Estimated by a model fitted to DFT

formula  method  remark  work of separation (WoS) [J/m²]
Sb2Te(0001)/Bi2Te2S(0001) interface  surrogate r²SCAN+rVV10  this method failed a lab check: work of separation  0.4